La6As3PS2 [C2/m] by ML-r2SCAN+rVV10 => perceptual lightness L* 59.7
Hf2ScBiSb2Pt30 [Pmmm] by ML-DFT (r2SCAN) => perceptual lightness L* 82.5